# Output of a DFT surrogate for materials that may not exist (not calculations)

ML-r2SCAN+rVV10 run on monoclinic SiGeSeS2 in C2/m finished: phonon contribution to the Helmholtz free energy (T = 100 K) = 38 meV/atom
ML-r²SCAN run on hexagonal La5Ru3C in P63/mcm finished: lowest bare plasma energy over all polarisations = 2.0 eV
ML-r2SCAN+rVV10 shifted to the HSE06 gap run on monoclinic Rb2RuI6 in C2/m finished: birefringence in the long-wavelength limit = 0.14
ML-HSE06 + SOC run on junction between InxGa1−xAs (x = 0.125) and In0.375Ga0.625As0.9375P0.0625 on Ge(110) finished: estimated bandgap of In0.125Ga0.875As = 1.1 eV
ML-r2SCAN+rVV10 run on Au (001) bonded to Mo-terminated CuAl2-type Mo2B (001) (remark: this method failed a lab check) finished: min(W_sep, 2γ_metal) = 2.8 J m-2
ML-r2SCAN+U run on TmV2O4 in R-3m finished: imaginary part of the dielectric constant at a wavelength of 633 nm = 0
ML-r²SCAN run on trigonal SrHfWO6 in P-31c finished: ω_max = 779 cm⁻¹
ML-r2SCAN+U run on triclinic Nb3CdNi12O22 in P-1 finished: crystal density = 6.2 g/cc